Estimates, from a fitted model

The room-temperature ML-estimated hardness of Ti0.3Ga0.7N comes to 20.6 GPa. The room-temperature ML-estimated hardness of Y0.9Sc0.1H1.9 comes to 3.23 GPa.